Surrogate-model predictions

{"compound": "HfO2", "space_group": "Pca2_1", "system": "W at the Hf position complexed with a vacancy on the Hf sublattice (W_Hf–V_Hf)", "method": "ML-HSE06 hybrid DFT", "remark": "shallow levels aren't counted", "charge-state transition level (2−/3−) referenced to the VBM [eV]": 3.92}